Output of a DFT surrogate for known or invented materials (not first-principles results)

- Tb3CuSnS7 (space group P63, hexagonal), point defect Te_S: ML-HSE06 hybrid DFT (remark: further charges may be stable; 4f levels left out) (0/-1) level relative to the valence band maximum 2.42 eV
- AlGeP (space group P3m1, trigonal), point defect C_P: ML-r2SCAN with HSE06 band edges (remark: further charges may be stable) (0/-1) level relative to the valence band maximum 0.05 eV
- Ca2(Se2O5)(SeO3) (space group P-1, triclinic), point defect N_O: ML-r2SCAN with HSE06 band edges (remark: further charges may be stable) (0/-1) level relative to the valence band maximum 2.19 eV
- Bi2Si3O9 (space group P63/m, hexagonal), point defect Al_Si: ML-r2SCAN with HSE06 band edges (remark: further charges may be stable) (0/-1) level relative to the valence band maximum 0.97 eV
- CaMoO4 (space group I41/a, tetragonal), point defect H_i: ML-HSE06 hybrid DFT (remark: further charges may be stable) (0/-1) level relative to the valence band maximum 4.71 eV
- LaSF (space group P21/m, monoclinic), point defect La_i: ML-DD-RSH-CAM (remark: further charges may be stable) (0/-1) level relative to the valence band maximum 3.80 eV
- chalcopyrite MgGeAs2, point defect Ge_As: ML-DD-RSH-CAM (remark: further charges may be stable) (0/-1) level relative to the valence band maximum 0.77 eV
- CaHfGeO5 (space group C2/c, monoclinic), point defect V_O: ML-HSE06 hybrid DFT (remark: further charges may be stable) (0/-1) level relative to the valence band maximum 5.30 eV